README: all listed values are machine-learned estimates of what the stated method would give and should not be cited as calculations or measurements. Some random noise has been added.

For the Mo_i defect added to a vacancy with three Te on neighbouring lattice sites in germanium (remark: all defects neutral), the stepwise interstitial binding energy expected from ML-predicted HSE06 is 1.9 eV.
Using ML-predicted HSE06, we find that the neutral-pair binding energy (positive when the pair is more stable than its separate neutral parts) for the nearest-neighbour pair of Ag on the Ge sublattice and the As-on-Ge substitution in SiGe is 0.64 eV.
In ML-predicted HSE06, the total binding energy associated with the vacancy-dopant cluster Ga3SV in Si (remark: all defects neutral) is 6.39 eV.
The short answer is that the ML-predicted HSE06 interstitial trapping energy (energy before capture minus energy after, neutral charge states throughout) for an interstitial N atom bound to a cluster of one B substituted next to a vacancy in germanium is about 3.48 eV.
System: Ge containing Mo at an interstitial site attached to a vacancy with two In on neighbouring lattice sites (remark: all defects neutral); functional: ML-predicted HSE06; binding energy of the added interstitial: 1.96 eV.
Evaluating the interstitial binding energy (relative to the existing neutral cluster and a distant neutral interstitial, positive if bound) for one Ti atom in an interstitial position attached to the GeV cluster in Si (Fd-3m) with ML-predicted HSE06 gives 3.2 eV.
Q: What is the ML-predicted HSE06 complex binding energy (sum of the two neutral formation energies minus that of the neutral pair) for a defect pair in Si with the Mn-on-Si substitution next to Cl on the Si sublattice? A: 2.23 eV.
What does ML-predicted HSE06 give for the interstitial detachment energy (cost of moving the added interstitial far from the cluster, all species neutral) of the vacancy-centred BeV cluster in Ge (Fd-3m) after capturing the Zr_i defect? 3.4 eV.
